compound; space group; method; remark; result
Ca2Ti3O8; R-3m, No. 166; ML-r2SCAN+rVV10; -; formation energy per atom -3.41 eV/atom
amorphous 36.4Al2O3–30Y2O3–15.5Ta2O5–18.2ZrO2 (mol%); -; ML-r2SCAN+rVV10; a learned potential made the glass; energy of formation -3.47 eV/atom